To the reader: each result here is what a machine-learned model estimates the named functional would give, not a calculation or measurement. Some random noise has been added.

We consider a complex of one vacancy and one P and three In on adjoining lattice sites in silicon, for which the ML-HSE06 full dissociation energy (cost of separating the cluster into a vacancy and individual dopants, all neutral) is 6.52 eV.
In the ML-r2SCAN description of an interstitial C atom where Ir2Si meets Ge(111) (remark: an idealized interface), the segregation energy (energy change on moving the dopant from inside the semiconductor to its most stable interface site) is -1.76 eV.
For a complex of the Ag_i defect and the Nb_i defect at nearest-neighbour separation in Si (Fd-3m), the complex binding energy (sum of the two neutral formation energies minus that of the neutral pair) at the ML-HSE06 level of theory is 0.38 eV.
ML-HSE06 interstitial trapping energy (energy before capture minus energy after, neutral charge states throughout) for a vacancy whose nearest neighbours include three N in germanium after capturing one Hf atom in an interstitial position: about 4.4 eV.
The ML-r2SCAN+rVV10 data give the work of separation for the Rh(111)-on-cubic perovskite-type KTaO3(110) interface carrying Cl at 0.55 monolayer coverage (remark: this method failed a lab check: a work of adhesion's change between two substrates) as 0.6 J/m².
Modelling the interface between Sb(0001) and rutile-type TiO2(110) containing an amount of S equivalent to 2.00 ML (remark: this method failed a lab check: a work of adhesion's change between two substrates) with ML-r2SCAN+rVV10, one finds that the relaxed adhesion energy (work per area to split the interface, minimized over which surface keeps the impurity) is 0.3 J/m2.
For a system consisting of a single O interstitial in the first coordination shell of an interstitial Mo atom in Ge (remark: all defects neutral), the ML-HSE06 defect-pair binding energy is 0.24 eV.
Applied to Bi at a site normally held by Te and one Nb atom in place of a host Cd atom side by side in zinc-blende CdTe, ML-HSE06 gives the neutral complex binding energy as 1.9 eV.
